Surrogate-model predictions

| Formula | Symmetry | System | Method | Remark | Result |
|---|---|---|---|---|---|
| α-Ge | - | substitutional Zn impurity next to an interstitial Li atom | ML-estimated HSE06 | - | binding energy E$_{b}$ for (Zn$_\text{Ge}$–Li$_\text{i}$)′ formed from Zn$_\text{Ge}$′′ + Li$_\text{i}^{•}$ (positive if bound) 0.71 eV |
| 3C-SiC | F-43m | As on C's site next to Te on Si's site | surrogate HSE06 | - | binding energy E$_{b}$ for (As$_\text{C}$–Te$_\text{Si}$)$^{•}$ formed from As$_\text{C}^{•}$ + Te$_\text{Si}^{••}$ + 2 e⁻ (positive if bound) -0.59 eV |
| β-Ga2O3 | C2/m | B on Ga's site next to Ba on Ga's site | ML-HSE06 | - | binding energy E$_{b}$ for (B$_\text{Ga}$–Ba$_\text{Ga}$)′ formed from B$_\text{Ga}^{×}$ + Ba$_\text{Ga}$′ (positive if bound) 0.78 eV |
| zinc-blende GaP | F-43m | W on Ga's site next to interstitial Ni | estimated HSE06 | - | binding energy E$_{b}$ for neutral pair from neutral constituents (positive if bound) 0.39 eV |
| wurtzite GaN | - | Mg substituting for Ga next to an interstitial H atom | ML-estimated HSE06 | - | binding energy E$_{b}$ for Fermi energy at the conduction band edge (positive if bound) 0.38 eV |
| β-Si$_{3}$N$_{4}$ | P6$_{3}$/m | Ca substituting for Si next to Ge substituting for Si | ML-estimated HSE06 | shallow levels aren't counted | ε(0/-) − E$_{v}$ 1.33 eV |
| rutile TiO$_{2}$ | P4$_{2}$/mnm | Mn substituting for Ti next to an interstitial Na atom | estimated HSE06 | shallow levels aren't counted | ε(+/0) − E$_{v}$ 1.67 eV |
| m-HfO$_{2}$ | - | In substituting for Hf next to Se substituting for O | ML-HSE06 | shallow levels aren't counted | ε(5+/3+) − E$_{v}$ 0.94 eV |